Neural-network predictions for real and hypothetical materials.

Calculations on CrB2 in contact with InAlAs2(001) with ML-r2SCAN yield an interface energy of 1.82 J/m².